Machine-learning estimates, not calculations

We ran estimated r2SCAN+rVV10 on a film of Ni<sub>3</sub>P(110) on YSe(100) and found that its work per unit area to separate the interface into two free surfaces is 1.98 J/m^2.
When a film of MnPd(110) on CoGe(001) is calculated with estimated r2SCAN+rVV10, the work per unit area to separate the interface into two free surfaces is 3.43 J/m^2.
When a film of ZnSe(111)B on trigonal La<sub>2</sub>O<sub>3</sub>(0001) is calculated with estimated r2SCAN+rVV10, the work per unit area to separate the interface into two free surfaces is 0.61 J/m^2.
We ran estimated r2SCAN+rVV10 on Fm-3m NiSi2(111) on Fm-3m Al(100) and found that its work per unit area to separate the interface into two free surfaces is 1.84 J/m^2.
We ran estimated r2SCAN+rVV10 on a film of Cr<sub>5</sub>B<sub>3</sub>(112) on Hf(10-11) and found that its work per unit area to separate the interface into two free surfaces is 5.04 J/m^2.
When Fm-3m Ca(111) on F-43m AlP(111)A is calculated with estimated r2SCAN+rVV10 (remark: this method failed a lab check: work of separation), the work per unit area to separate the interface into two free surfaces is 1.88 J/m^2.
We ran estimated r2SCAN+rVV10 on a film of Cu<sub>6</sub>Sn<sub>5</sub>(001) on Pt(110) and found that its work per unit area to separate the interface into two free surfaces is 3.69 J/m^2.
We ran estimated r2SCAN+rVV10 on Pnma Co2Si(100) on Fm-3m Pd(111) and found that its work per unit area to separate the interface into two free surfaces is 4.21 J/m^2.
When a film of Cu(110) on Nb<sub>6</sub>C<sub>5</sub>(110) is calculated with estimated r2SCAN+rVV10, the work per unit area to separate the interface into two free surfaces is 3.66 J/m^2.
We ran estimated r2SCAN+rVV10 on Ir(111) on V-ended V2AlC(0001) (211 MAX structure) (remark: this method has passed no lab check, and failed one on pairs that react) and found that its reversible work per unit area to separate the interface into two free surfaces is 6.29 J/m^2.
When a film of MgTe(10-10) on BaSi<sub>2</sub>O<sub>5</sub>(100) is calculated with estimated r2SCAN+rVV10, the work per unit area to separate the interface into two free surfaces is 0.78 J/m^2.
When R-3m As(0001) on C2/m Hf2Te(001) is calculated with estimated r2SCAN+rVV10, the work per unit area to separate the interface into two free surfaces is 0.74 J/m^2.
We ran estimated r2SCAN+rVV10 on a film of MgAg(100) on Ca<sub>4</sub>As<sub>2</sub>O(001) (remark: this method failed a lab check: work of separation) and found that its work per unit area to separate the interface into two free surfaces is 0.94 J/m^2.
We ran estimated r2SCAN+rVV10 on a film of Mo(110) on HfH<sub>2</sub>(101) and found that its work per unit area to separate the interface into two free surfaces is 3.62 J/m^2.
We ran estimated r2SCAN+rVV10 on a film of LiPd(10-11) on NdPt<sub>2</sub>(110) and found that its work per unit area to separate the interface into two free surfaces is 2.55 J/m^2.
We ran estimated r2SCAN+rVV10 on Fm-3m Al(110) on Pm-3m ScRh3(100) and found that its work per unit area to separate the interface into two free surfaces is 5.44 J/m^2.